Machine-learning estimates, not calculations

Hydrogen at an interstitial site adjacent to a phosphorus-for-aluminum substitution in AlN was studied in surrogate DFT-HSE06 (remark: shallow levels aren't counted), where its transition level ε(3+/+) measured down from the CBM equals 3.82 eV.

Cl on O's site next to W on Zr's site in monoclinic ZrO2 (P21/c) was studied in ML-DFT-HSE06, where its complex binding energy for (Cl_O–W_Zr)[+] formed from Cl_O[+] + W_Zr[0] (> 0 is attractive) equals 0.34 eV.

A zinc-for-tungsten substitution adjacent to a gallium-for-tungsten substitution in 2H-WSe2 was studied in ML-DFT-HSE06 (remark: shallow levels aren't counted), where its transition level ε(2−/3−) measured from the VBM equals 0.92 eV.

Within estimated DFT-HSE06, Mn on C's site next to Nb on Si's site in 3C-SiC (F-43m) (remark: shallow levels aren't counted) is found to have a transition level ε(+/0) measured from the VBM of 1.57 eV.